Machine-learning estimates, not calculations

estimated r2SCAN+rVV10 predicts that I41/amd Sn(101) on I-42d ZnCN2(110) (remark: this method failed a lab check: work of separation) has an ideal work of separation (W_sep) of 0.49 J/m2. estimated r2SCAN+rVV10 predicts that the InP(111)A (F-43m)/CdSe(0001)A (P6_3mc) interface has an ideal work of separation (W_sep) of 0.68 J/m2. estimated r2SCAN+rVV10 predicts that the Pd3Te2(021) (Cmcm)/BaMg2P2(0001) (P-3m1) interface (remark: this method failed a lab check: work of separation) has an ideal work of separation (W_sep) of 1.4 J/m2. estimated r2SCAN+rVV10 predicts that the GeTe(111) (Fm-3m)/MgPdF6(0001) (R-3) interface has an ideal work of separation (W_sep) of 2.08 J/m2. estimated r2SCAN+rVV10 gives the ScRh3(100) (Pm-3m)/RbCl(110) (Fm-3m) interface (remark: this method failed a lab check: work of separation) an ideal work of separation (W_sep) of 0.61 J/m2. estimated r2SCAN+rVV10 predicts that the WSi2(001) (I4/mmm)/TaB(010) (Cmcm) interface has an ideal work of separation (W_sep) of 5.45 J/m2. estimated r2SCAN+rVV10 predicts that Pm-3m NbRh3(100) on Pm-3m ZrIr3(100) has an ideal work of separation (W_sep) of 7.51 J/m2. estimated r2SCAN+rVV10 gives I4/mmm Pt2Si(112) on Cmcm CrB(010) an ideal work of separation (W_sep) of 3.71 J/m2. estimated r2SCAN+rVV10 gives the Sc2S3(001) (Fddd)/HoNiSb(110) (F-43m) interface an ideal work of separation (W_sep) of 1.18 J/m2. estimated r2SCAN+rVV10 gives P6/mmm MgB2(10-11) on Im-3m W(110) an ideal work of separation (W_sep) of 4.4 J/m2. estimated r2SCAN+rVV10 predicts that the SiTe2(01-11) (P-3m1)/Mo(110) (Im-3m) interface has an ideal work of separation (W_sep) of 3.29 J/m2. estimated r2SCAN+rVV10 predicts that the Ca(100) (Fm-3m)/NbAs(001) (I4_1md) interface has an ideal work of separation (W_sep) of 2.26 J/m2. estimated r2SCAN+rVV10 predicts that Pd(001) on CaTiO3(001) (orthorhombic perovskite structure) (remark: this method failed a lab check: a work of adhesion's change between two substrates) has a separation work of 1.19 J/m2. estimated r2SCAN+rVV10 gives the Ni3C(01-12) (R-3c)/NaNO3(0001) (R-3c) interface (remark: this method failed a lab check: work of separation) an ideal work of separation (W_sep) of 0.72 J/m2. estimated r2SCAN+rVV10 gives the CoSi2(110) (Fm-3m)/InGaSb2(100) (P-4m2) [zincblende (110)] interface (remark: this method failed a lab check: work of separation) an ideal work of separation (W_sep) of 1.57 J/m2. estimated r2SCAN+rVV10 predicts that the Ta6S(001) (C2/c)/Mo5Ge3(101) (I4/mcm) interface has an ideal work of separation (W_sep) of 4.96 J/m2.